Machine-learning estimates for known or invented materials:

ML-r2SCAN+rVV10 run on Ti2V3Mo4 in P-3m1, (11-20) surface finished: surface energy γ = 2.83 J/m²
ML-r2SCAN run on CaAl3Si2 in Imma, (101) surface finished: surface energy γ = 0.75 J/m²
ML-r2SCAN run on Hf2Hg in I4/mmm, (105) surface finished: surface energy γ = 1.74 J/m²
ML-r2SCAN run on CoRuZnSn in F-43m, (110) surface finished: surface energy γ = 1.54 J/m²
ML-r2SCAN run on CrRu4Si2Al in P4/mmm, (113) surface finished: surface energy γ = 2.58 J/m²
ML-r2SCAN run on Fe3Pb2Si in P-3m1, (0001) surface finished: surface energy γ = 0.23 J/m²
ML-r2SCAN+rVV10 run on silver(I) selenide in P2_1/c, (100) surface finished: surface energy γ = 0.50 J/m²
ML-r2SCAN run on sodium tantalum oxide in Pnma, (101) surface finished: surface energy γ = 1.10 J/m²
ML-r2SCAN run on SrPt7Zr4Ti4O24 in Fmm2, (100) surface finished: surface energy γ = 1.27 J/m²
ML-r2SCAN run on Sc4TaNb3O16 in Pmm2, (011) surface finished: surface energy γ = 1.04 J/m²
ML-r2SCAN run on NbZn3 in P6_3/mmc, (10-13) surface finished: surface energy γ = 1.84 J/m²
ML-r2SCAN+rVV10 run on Rb2CeTe3 in P2_1/m, (100) surface finished: surface energy γ = 0.29 J/m²
ML-r2SCAN run on Pr7AlNb8O32 in C2, (111) surface finished: surface energy γ = 1.04 J/m²
ML-r2SCAN+rVV10 run on Ru3P4 in P2_1/m, (100) surface finished: surface energy γ = 1.66 J/m²
ML-r2SCAN+rVV10 run on Na2InBi5 in I4/mmm, (310) surface finished: surface energy γ = 0.41 J/m²
ML-r2SCAN run on Ac2In3Zn in P-4, (101) surface finished: surface energy γ = 0.82 J/m²